Estimates from a network trained on simulations for possibly hypothetical materials (not simulated directly)

## Cs4WS5 (P213), (210) surface, from the bulk band edges
ML-r²SCAN results
ionization potential (IP): 3.95 eV

## CsDyCdTe3 (Cmcm), (010) surface, from the bulk band edges
ML-HSE06 results
remark: 4f levels left out
ionization potential (IP): 3.07 eV